Rough figures, taken from calculations and perturbed at random.

Approximate r2SCAN predicts the pair binding energy (positive = bound) for Ge_{Ga}⁺ + Oᵢ²⁻ ⇌ (Ge_{Ga}-Oᵢ)⁻ for the Ge-O pair (Ge_{Ga}–Oᵢ) in β-gallium sesquioxide to be about 1.21 eV.
The approximate HSE06 result for the metastable charge-state transition level (2+/3+) under the CBM of Ti on Si's site next to a vacancy of N in β-Si3N4 (P63/m) is 5.19 eV.
Going by approximate r2SCAN, the pair binding energy (positive = bound) for Hf_{Zr}⁰ + Hf_{Zr}⁰ ⇌ (Hf_{Zr}-Hf_{Zr})⁰ for the Hf-Hf pair (Hf_{Zr}–Hf_{Zr}) in m-zirconium(IV) oxide should be 0.0 eV.
Question: For a substitutional Cd impurity (Ga or In site) at the In₀.₂₅Ga₀.₇₅As/GaAs(001) interface (1.56×10¹⁴ per cm²), what is the segregation energy E_seg from the In₀.₂₅Ga₀.₇₅As interior in approximate HSE06? Answer: about 0.16 eV.
Within the approximate r²SCAN+rVV10 with HSE06 band edges approximation, the band offset CBM(TiS₃) − CBM(SrCl₂) for P21/m TiS3(001) on Fm-3m SrCl2(110) takes the value -3.97 eV.
According to approximate HSE06, the pair binding energy (positive = bound) for neutral defects for the Ge-Li pair (Ge_{Si}–Liᵢ) in α-quartz silicon(IV) oxide (P3₂21, #154) equals about 1.77 eV.
Property: hole Schottky barrier; system: monolayer HfSe2 on Sn(101) (remark: this method failed a lab check: a barrier's change between two contacts, against spectra); approximate r²SCAN+rVV10 with HSE06 band edges value: 0.4 eV.
System: a-Ti₀.₅₀(Si,Ge)0.50/Si₀.₅Ge₀.₅ (wide contact sample 1, dopant: P on Ge, plane 2, site 3, NN: 2 Ge, 2 Si); functional: approximate r²SCAN (VASP, relaxed); n-SBH change: about -0.14 eV.
Method: approximate r2SCAN; property: charge-state transition level (0/+) referenced to the VBM; structure: the Ca-Ti pair (Ca_{Al}–Ti_{Al}) in alpha-aluminum(III) oxide; value: 0.7 eV.
With exchange and correlation described by approximate r2SCAN, the 3D migration barrier for the Y–vacancy pair moving on the Ga sublattice in cubic gallium monophosphide (F-43m, #216, zinc-blende, q = -3) is about 2.67 eV.
Entry for the Ni–vacancy pair moving on the Ag sublattice in cubic metallic silver (Fm-3m, #225, fcc): approximate r2SCAN diffusivity activation energy EA = 2.0 eV.
[approximate PBE0] The pair binding energy (positive = bound) for B_{N}²⁻ + Si_{B}⁻ ⇌ (B_{N}-Si_{B})³⁻ for the B-Si pair (B_{N}–Si_{B}) in hexagonal boron nitride (remark: B_N–Si_B(-3) may not be converged) is about -0.51 eV.
Result for Al substituting for Si in plane 4 (site 3, 4 Si neighbors) at the a-Ti₀.₅₀Si₀.₅₀/Si interface, wide sample 3, approximate r²SCAN (VASP, relaxed, k points: 3) level, n-SBH change: 0.2 eV.
Our approximate r2SCAN estimate of the GB segregation energy at the energetically preferred site for the I impurity in Pd at T = 600 K is about -0.73 eV.
Modelling F-43m InAs(110) on Cmcm CaPtO3(110) with approximate r²SCAN+rVV10 with HSE06 band edges, one finds that the band offset CBM(InAs) − CBM(CaPtO₃) is about -3.05 eV.
Note on the Fe-N pair (Fe_{Ga}–N_{O}) in monoclinic gallium sesquioxide: pair binding energy (positive = bound) for neutral defects with approximate HSE06 is about -0.09 eV.
The approximate HSE06 functional places the pair binding energy (positive = bound) for neutral defects for the Ca-H pair (Ca_{Zr}–Hᵢ) in m-zirconium(IV) oxide (remark: the host may rearrange around Ca_Zr(0)) at about 4.29 eV.
Property: ΔE_seg per defect; system: a Σ27(115) grain boundary in Ir, second form, with H for its tight atom; approximate r²SCAN (Ansatz, on a learned potential's structure, mesh ang: 24) value: -0.65 eV.
